Estimated by a model fitted to DFT

Q: What does ML-estimated r2SCAN+rVV10 give for Cmcm YGe(010) on Fd-3m Si(111) (remark: this method failed a lab check: work of separation)?
A: The work of separation per unit area is 2.4 J/m².

Task: estimate the ML-estimated r2SCAN+rVV10 result for P41212 Ti5Si4(101) on P4132 Mo3Al2C(100).
Answer: work of separation per unit area 4.8 J/m²

Q: What does ML-estimated r2SCAN+rVV10 give for F-43m AlP(100) on I41/a CaZnF4(001)?
A: The work of separation per unit area is 1.8 J/m².

Q: What does ML-estimated r2SCAN+rVV10 give for Fm-3m Au(111) on I4/mmm Na4OI2(001) (remark: this method failed a lab check: work of separation)?
A: The work of separation per unit area is 0.4 J/m².

Task: estimate the ML-estimated r2SCAN+rVV10 result for P63/mmc Zn(0001) on Pm-3n Nb3Pt(111).
Answer: work of separation per unit area 3.3 J/m²

Q: What does ML-estimated r2SCAN+rVV10 give for Pnma SrNbO3(010) on P4/mmm Ba2Nb5O9(001)?
A: The work of separation per unit area is 2.8 J/m².

Q: What does ML-estimated r2SCAN+rVV10 give for Pm-3m YMg(100) on P-4m2 InGaP2(100) [zincblende (110)] (remark: this method failed a lab check: work of separation)?
A: The work of separation per unit area is 2.4 J/m².

Task: estimate the ML-estimated r2SCAN+rVV10 result for Pm-3m Cu3Au(110) on Pm-3n Mo3Si(100).
Answer: work of separation per unit area 3.7 J/m²

Task: estimate the ML-estimated r2SCAN+rVV10 result for Pm-3m TmMg(100) on Ibam V6Si5(010).
Answer: work of separation per unit area 3.4 J/m²

Task: estimate the ML-estimated r2SCAN+rVV10 result for Pnma Ni2Si(001) on P3121 GeO2(10-10) (remark: this method failed a lab check: work of separation).
Answer: work of separation per unit area 2.9 J/m²

Q: What does ML-estimated r2SCAN+rVV10 give for Ga(010) on InTaO4(010) (wolframite structure) (remark: this method failed a lab check: a work of adhesion's change between two substrates)?
A: The interface separation energy is 1.3 J/m².

Q: What does ML-estimated r2SCAN+rVV10 give for I4/mcm Ir3Si(001) on F-43m BeSe(100) (remark: this method failed a lab check: work of separation)?
A: The work of separation per unit area is 2.3 J/m².

Q: What does ML-estimated r2SCAN+rVV10 give for C2/m TaAs2(20-1) on P4132 Mo3Al2C(100)?
A: The work of separation per unit area is 2.9 J/m².

Q: What does ML-estimated r2SCAN+rVV10 give for I4mm Pb2ZrTiO6(110) [perovskite (100)] on C2/c CaAl4O7(110)?
A: The work of separation per unit area is 1.9 J/m².

Task: estimate the ML-estimated r2SCAN+rVV10 result for P6/mmm VB2(10-12) on P-6m2 MoC(10-10).
Answer: work of separation per unit area 4.3 J/m²

Q: What does ML-estimated r2SCAN+rVV10 give for P63/mmc Nb2GaC(0001) on R-3m KLaO2(0001) (remark: this method failed a lab check: work of separation)?
A: The work of separation per unit area is 0.4 J/m².

Q: What does ML-estimated r2SCAN+rVV10 give for Fm-3m TaC(100) on P213 PtAl(100)?
A: The work of separation per unit area is 1.8 J/m².

Q: What does ML-estimated r2SCAN+rVV10 give for Pm-3m CoGa(110) on Cmcm Hf3AlN(001)?
A: The work of separation per unit area is 3.4 J/m².

Task: estimate the ML-estimated r2SCAN+rVV10 result for C2/m Ni3Sn4(001) on Pm-3m CsPbCl3(100) (remark: this method failed a lab check: work of separation).
Answer: work of separation per unit area 0.6 J/m²

Task: estimate the ML-estimated r2SCAN+rVV10 result for P63/mmc MoTe2(0001) on P-3m1 BaMg2Sb2(0001).
Answer: work of separation per unit area 0.4 J/m²

Task: estimate the ML-estimated r2SCAN+rVV10 result for the interface between Ni(001) and Sn-terminated orthorhombic perovskite-type SrSnO3(010) (remark: this method failed a lab check: a work of adhesion's change between two substrates).
Answer: interface separation energy 2.3 J/m²

Task: estimate the ML-estimated r2SCAN+rVV10 result for Pm-3m CuAu3(111) on Pm-3m BaSnO3(100) (remark: this method failed a lab check: work of separation).
Answer: work of separation per unit area 1.3 J/m²

Q: What does ML-estimated r2SCAN+rVV10 give for Mg(0001) on Si3N4(0001) (β-silicon nitride structure) (remark: this method failed its lab check)?
A: The interface separation energy is 1.9 J/m².

Q: What does ML-estimated r2SCAN+rVV10 give for the interface between CuAu(101) and V-terminated cubic perovskite-type SrVO3(001) (remark: this method has passed no lab check, and failed one on pairs that react)?
A: The interface separation energy is 1.2 J/m².

Task: estimate the ML-estimated r2SCAN+rVV10 result for Fm-3m Ag(110) on Fm-3m YH2(110).
Answer: work of separation per unit area 1.6 J/m²

Task: estimate the ML-estimated r2SCAN+rVV10 result for the interface between K(110) and TaN(11−20) (ε-TaN type) (remark: this method has passed no lab check, and failed one on pairs that react).
Answer: interface separation energy 1.1 J/m²

Q: What does ML-estimated r2SCAN+rVV10 give for P63/mmc MoSe2(0001) on R-3m NaErS2(10-14)?
A: The work of separation per unit area is 0.3 J/m².

Task: estimate the ML-estimated r2SCAN+rVV10 result for R-3m BaSiF6(11-20) on R-3m TlBiS2(0001).
Answer: work of separation per unit area 0.2 J/m²

Task: estimate the ML-estimated r2SCAN+rVV10 result for I4/mcm V5Si3(100) on P42/mnm ZnSb2O6(100) (remark: this method failed a lab check: work of separation).
Answer: work of separation per unit area 4.3 J/m²

Q: What does ML-estimated r2SCAN+rVV10 give for P63/mmc TaS2(0001) on R3m NiS(02-21)?
A: The work of separation per unit area is 0.6 J/m².

Task: estimate the ML-estimated r2SCAN+rVV10 result for the interface between Ag(001) and lithium niobate-type LiTaO3(10−10) (remark: this method failed a lab check: a work of adhesion's change between two substrates).
Answer: interface separation energy 0.6 J/m²

Task: estimate the ML-estimated r2SCAN+rVV10 result for Fm-3m CaSe(100) on Pm-3m ScF3(100).
Answer: work of separation per unit area 0.4 J/m²